Estimated by a model fitted to DFT

P212121 Ag2SiO3(011) on Pnnm PtO2(100) was studied in ML-r²SCAN+rVV10, where its work of separation W<sub>sep</sub> equals 1.75 J m⁻².